ML estimates for possibly hypothetical materials (not simulated directly).

Within ML-r2SCAN+rVV10 with HSE06 band edges, Fm-3m TaN(100) on Fm-3m NiO(100) (remark: this method failed a lab check) is found to have an n-SBH of 2.05 eV.

Within ML-r2SCAN, Ta12Bi4Pt6Rh3Pb2 (Cm) is found to have a B_0 of 113 GPa.

The (11-22) surface plane of TaMo3N6 (P63/mcm) was studied in ML-r2SCAN, where its workfunction equals 4.94 eV.

an AuSn contact to diamond(110) was studied in ML-r2SCAN with HSE06 band edges (remark: this method failed a lab check), where its n-SBH equals 4.07 eV.

Within ML-r2SCAN, Li2MnAlH6 (Fm-3m) is found to have an effective mass (holes) of 3.7 m_0.

The (210) surface of MgMoTc2 (Fm-3m) was studied in ML-r2SCAN+rVV10, where its surface energy γ equals 2.70 J/m².

Within an ML model of a dielectric-dependent hybrid + spin-orbit coupling, NaTa0.5Sb0.5O3/CaHf0.5Ti0.5O3 on SrTiO3(001) (remark: this method failed a lab check) is found to have a conduction band offset of CaHf0.5Ti0.5O3 with respect to NaTa0.5Sb0.5O3 of 0.03 eV.

the R3m MoS2(0001)/F-43m GaP(100) heterointerface was studied in ML-r2SCAN+rVV10 with HSE06 band edges, where its valence band offset of MoS2 with respect to GaP equals -0.57 eV.

amorphous Si59B41 oxynitride with 44% N was studied in ML-r2SCAN (remark: a learned potential made the glass), where its static dielectric constant equals 4.99.

A dilute solid solution of gallium in germanium (Ge) (I41/amd) was studied in ML-r2SCAN, where its solution enthalpy referenced to the pure solute element equals 0.08 eV.

Within ML-r2SCAN with HSE06 band edges, Ge on La's site in La4Si2O7Se3 (I41/amd) (remark: further charges may be stable) is found to have a (0/−) charge transition level above the VBM of 0.63 eV.

amorphous Ge23Si36Sb17Te24 (at.%) was studied in ML-r2SCAN+rVV10 (remark: a learned potential made the glass), where its gravimetric density equals 4.73 g/cm³.